However they are worded, all statements below give machine-learned estimates of the named method's results, not calculations or measurements. Some random noise has been added.

With the estimated hybrid DFT (HSE06) functional, the binding energy of the complex (positive = bound) for neutral defects for interstitial Pt next to interstitial Ta in zinc-blende InP (F-43m) works out to 0.9 eV.
Checked the estimated hybrid DFT (HSE06) binding energy (positive if they attract) (between neutral defects) for a complex of F substituting for O and P substituting for Al (F<sub>O</sub>–P<sub>Al</sub>) in θ-alumina and got 0.2 eV.
For the Ru<sub>Zn</sub>-Zr<sub>Zn</sub> complex in B4 OZn, the binding energy (positive if they attract) (between neutral defects) at the estimated hybrid DFT (HSE06) level of theory is 0.41 eV.
The estimated hybrid DFT (HSE06) result for the capture energy (drop in energy on adding one neutral interstitial to the neutral cluster) of an interstitial titanium atom added to a complex of one vacancy and three Sn on adjoining lattice sites in diamond cubic Si (Fd-3m) is 1.8 eV.
Estimated DFT (r2SCAN) segregation energy (negative when the best interface site is more stable than a site inside the semiconductor) for an interstitial hydrogen atom at the buried interface of Yb-covered Ge(110) (remark: an idealized interface): -1.5 eV.
For one silver atom in an interstitial position located at the Ge(110)/WSi2 boundary (remark: an idealized interface), the segregation energy (minimum dopant energy over interface sites minus its energy within the semiconductor) expected from estimated DFT (r2SCAN) is about -2.1 eV.
Applied to the Ta (bcc)/Si(001) interface with one tellurium atom in place of a host Si atom (remark: an idealized interface), estimated DFT (r2SCAN) gives the minimum segregation energy (interface minus semiconductor interior, at the most favourable site) as -1.46 eV.
Modelling a dopant-vacancy complex of composition NC3V in Si (remark: all defects neutral) with estimated hybrid DFT (HSE06), one finds that the total vacancy-dopant binding energy is 4.34 eV.
Our estimated DFT (r2SCAN) estimate of the relaxed work of adhesion for the interface between Sn(100) and HfO2(001) (baddeleyite type) containing hydrogen impurities at 9.5e14 cm⁻² (remark: not checked against measurements) is 0.0 J/m2.
The table lists the estimated hybrid DFT (HSE06) overall binding energy for a dopant-vacancy complex of composition BiS2V in diamond cubic Si (Fd-3m) (remark: all defects neutral) as about 7.4 eV.
[estimated r²SCAN+rVV10] The work of separation (relaxed, with the impurity staying on whichever surface gives the lower energy) for caesium chloride-structured RuSi(110) covered first with chromium at 2/3 monolayer coverage and then with In(101) (remark: this method has passed no lab check, and failed one on pairs that react) is 2.6 J/m2.
If estimated DFT (r2SCAN) is used for Ag(001)/cubic perovskite-structured SrMoO3(110) with fluorine at 0.94 monolayer coverage between film and substrate (remark: not checked against measurements), the resulting relaxed film-substrate work of separation is 0.8 J/m2.
Next is Ag(111) on delafossite-structured PtCoO2(01-12) with an amount of boron equivalent to 0.75 ML where the two meet (remark: not checked against measurements), where estimated DFT (r2SCAN) puts the relaxed film-substrate work of separation at about 0.2 J/m2.
If you need the relaxed separation work (lower of the values for leaving the impurity on the film or on the substrate) for Cr(110) on Ti-terminated Mn5Si3-structured Ti5Si3(0001) with 2/3 ML of nitrogen trapped beneath the film (remark: this method has passed no lab check, and failed one on pairs that react), estimated r²SCAN+rVV10 gives about 2.6 J/m2.
